ML-r2SCAN predicts that Pt5Ga4In (P4/mmm) has a daylight through a 10 nm film of 31.3 %.